Values estimated by a neural network for real and hypothetical materials (not calculations)

[ML-r2SCAN+rVV10 with HSE06 band edges] Gd₂BiO₂(001) [I4/mmm] contact to NaF(100) [Fm-3m] (remark: this method failed a lab check; 4f levels left out): electron Schottky barrier = 2.2 eV
[ML-DFT (r2SCAN)] La₃Si₂BPt₆ [P6/mmm, no. 191]: predicted band gap Eg = 0.0 eV